Machine-learning estimates, not calculations

Task: estimate the ML-estimated r²SCAN+rVV10 result for Im-3m Mo(110) on I4/m Ti4O5(001).
Answer: interfacial work of separation 2.91 J m-2

Q: What does ML-estimated r²SCAN+rVV10 give for a Mo2C (111)/CdO (100) junction (remark: this method failed a lab check: work of separation)?
A: The interfacial work of separation is 2.46 J m-2.

Q: What does ML-estimated r²SCAN+rVV10 give for a 4H SiC (10-10)/CaSnF6 (01-12) junction?
A: The interfacial work of separation is 2.66 J m-2.

Task: estimate the ML-estimated r²SCAN+rVV10 result for a BaNbO3 (100)/SrPd2 (100) junction.
Answer: interfacial work of separation 1.84 J m-2

Task: estimate the ML-estimated r²SCAN+rVV10 result for Pm-3m LaPb3(111) on P63/mmc RhTe(10-11).
Answer: interfacial work of separation 1.76 J m-2

Q: What does ML-estimated r²SCAN+rVV10 give for a WC (11-20)/PbS (100) junction (remark: this method failed a lab check: work of separation)?
A: The interfacial work of separation is 2.14 J m-2.

Task: estimate the ML-estimated r²SCAN+rVV10 result for P-4m2 InGaSb2(100) [zincblende (110)] on I4/mmm CaO2(001).
Answer: interfacial work of separation 1.28 J m-2

Task: estimate the ML-estimated r²SCAN+rVV10 result for Pmmn Cu3Ge(001) on P63/mmc Ti2GaC(0001).
Answer: interfacial work of separation 4.09 J m-2

Task: estimate the ML-estimated r²SCAN+rVV10 result for a Tm (0001)/Mo (100) junction.
Answer: interfacial work of separation 3.67 J m-2

Q: What does ML-estimated r²SCAN+rVV10 give for a Hf (0001)/ThGe (100) junction?
A: The interfacial work of separation is 2.81 J m-2.

Task: estimate the ML-estimated r²SCAN+rVV10 result for an InPS4 (100)/AlTaO4 (001) junction.
Answer: interfacial work of separation 0.27 J m-2

Task: estimate the ML-estimated r²SCAN+rVV10 result for a BaMoO3 (100)/Ca2AsI (10-14) junction (remark: this method failed a lab check: work of separation).
Answer: interfacial work of separation 1.06 J m-2

Task: estimate the ML-estimated r²SCAN+rVV10 result for a FeB (001)/Al (111) junction.
Answer: interfacial work of separation 2.85 J m-2

Q: What does ML-estimated r²SCAN+rVV10 give for a LaBi (100)/ScPd3 (110) junction?
A: The interfacial work of separation is 2.18 J m-2.

Task: estimate the ML-estimated r²SCAN+rVV10 result for a Tc (10-10)/Nb2GaC (0001) junction.
Answer: interfacial work of separation 5.43 J m-2

Task: estimate the ML-estimated r²SCAN+rVV10 result for a LuS (100)/PbS (100) junction (remark: this method failed a lab check: work of separation).
Answer: interfacial work of separation 1.09 J m-2

Task: estimate the ML-estimated r²SCAN+rVV10 result for a Zr2Se (100)/Cs2Se3 (110) junction (remark: this method failed a lab check: work of separation).
Answer: interfacial work of separation 1.4 J m-2

Task: estimate the ML-estimated r²SCAN+rVV10 result for Pnma P2O5(100) on Ia-3 Sc2O3(110).
Answer: interfacial work of separation 0.61 J m-2

Q: What does ML-estimated r²SCAN+rVV10 give for the interface between Cd (0001) and Hf-ended SrHfO3 (101) (orthorhombic perovskite structure) (remark: this method failed a lab check: a work of adhesion's change between two substrates)?
A: The interfacial work of separation is 0.69 J m-2.

Task: estimate the ML-estimated r²SCAN+rVV10 result for P63/mmc Cr2AlC(10-10) on P-6m2 GaSe(0001) (remark: this method failed a lab check: work of separation).
Answer: interfacial work of separation 0.48 J m-2

Task: estimate the ML-estimated r²SCAN+rVV10 result for an YPd3 (111)/NiSb (10-10) junction.
Answer: interfacial work of separation 2.24 J m-2

Task: estimate the ML-estimated r²SCAN+rVV10 result for an Ir (111)/hexagonal Co (10-10) junction.
Answer: interfacial work of separation 4.48 J m-2

Q: What does ML-estimated r²SCAN+rVV10 give for a RuAl (110)/NdPt2 (110) junction?
A: The interfacial work of separation is 3.38 J m-2.

Q: What does ML-estimated r²SCAN+rVV10 give for a NdGa2 (10-11)/Cu3Sn (021) junction?
A: The interfacial work of separation is 2.16 J m-2.